Machine-learning estimates, not calculations

[estimated r²SCAN+rVV10] trigonal Co2AlSi2(11-20)/orthorhombic YBO3(100) interface (remark: this method failed a lab check: work of separation): work per unit area to separate the interface into two free surfaces = 1.26 J/m^2
[estimated r²SCAN+rVV10] tetragonal Hf2Si(001)/tetragonal FePt(101) interface: work per unit area to separate the interface into two free surfaces = 4.23 J/m^2
[estimated r²SCAN+rVV10] P63/mmc WSe2(0001) on I4/mmm Sr4P2O(001): work per unit area to separate the interface into two free surfaces = 0.49 J/m^2
[estimated r²SCAN+rVV10] hexagonal WN(10-10)/orthorhombic Ba2ZnBi2(010) interface (remark: this method failed a lab check: work of separation): work per unit area to separate the interface into two free surfaces = 0.88 J/m^2
[estimated r²SCAN+rVV10] orthorhombic LiC(011)/trigonal Pr2O2Se(01-11) interface: work per unit area to separate the interface into two free surfaces = 0.72 J/m^2
[estimated r²SCAN+rVV10] Im-3m Na(110) on C2/c LuNbO4(010) (remark: this method failed a lab check: work of separation): work per unit area to separate the interface into two free surfaces = 0.67 J/m^2
[estimated r²SCAN+rVV10] orthorhombic SrCaSn(001)/cubic ZnTe(111)B interface: work per unit area to separate the interface into two free surfaces = 0.96 J/m^2
[estimated r²SCAN+rVV10] CuZn(110) on LiNbO3(11−20) (lithium niobate structure) (remark: this method failed a lab check: a work of adhesion's change between two substrates): reversible work per unit area to separate the interface into two free surfaces = 0.74 J/m^2
[estimated r²SCAN+rVV10] cubic LaCd(100)/monoclinic AlNbO4(001) interface (remark: this method failed a lab check: work of separation): work per unit area to separate the interface into two free surfaces = 1.22 J/m^2
[estimated r²SCAN+rVV10] hexagonal Mo2GaC(10-12)/cubic HoHg(110) interface: work per unit area to separate the interface into two free surfaces = 2.78 J/m^2
[estimated r²SCAN+rVV10] Fe(110) coating on orthorhombic perovskite-structured LaGaO3(100) (remark: this method failed a lab check: a work of adhesion's change between two substrates): reversible work per unit area to separate the interface into two free surfaces = 1.83 J/m^2
[estimated r²SCAN+rVV10] cubic YAg(110)/cubic ErMg(100) interface: work per unit area to separate the interface into two free surfaces = 2.04 J/m^2
[estimated r²SCAN+rVV10] hexagonal Nb3Se4(10-10)/W(100) [Im-3m] interface: work per unit area to separate the interface into two free surfaces = 2.68 J/m^2
[estimated r²SCAN+rVV10] cubic ZrRh3(110)/cubic FeCo(110) interface: work per unit area to separate the interface into two free surfaces = 4.4 J/m^2
[estimated r²SCAN+rVV10] tetragonal SrTiN2(001)/orthorhombic Sb2Se3(100) interface: work per unit area to separate the interface into two free surfaces = 0.48 J/m^2
[estimated r²SCAN+rVV10] cubic PdAs2(100)/cubic Ag3PO4(100) interface (remark: this method failed a lab check: work of separation): work per unit area to separate the interface into two free surfaces = 1.35 J/m^2
[estimated r²SCAN+rVV10] tetragonal Hf5Te4(110)/hexagonal Ti5Si3(10-10) interface: work per unit area to separate the interface into two free surfaces = 2.44 J/m^2
[estimated r²SCAN+rVV10] Hf(0001) on Ti-ended Ti2AlC(0001) (211 MAX structure) (remark: this method has passed no lab check, and failed one on pairs that react): reversible work per unit area to separate the interface into two free surfaces = 4.2 J/m^2
[estimated r²SCAN+rVV10] Im-3m Nb(110) on Im-3m Mo(111): work per unit area to separate the interface into two free surfaces = 4.44 J/m^2
[estimated r²SCAN+rVV10] cubic Pt(110)/cubic Fe3O4(110) interface: work per unit area to separate the interface into two free surfaces = 3 J/m^2
[estimated r²SCAN+rVV10] TiO2(101) [P42/mnm]/orthorhombic AlO2H(100) interface: work per unit area to separate the interface into two free surfaces = 2.11 J/m^2
[estimated r²SCAN+rVV10] Immm Nb3B4(001) on Pnnm Zr2Se(100): work per unit area to separate the interface into two free surfaces = 2.68 J/m^2
[estimated r²SCAN+rVV10] monoclinic Ta2Se3(10-1)/orthorhombic ScGe2(021) interface: work per unit area to separate the interface into two free surfaces = 0.59 J/m^2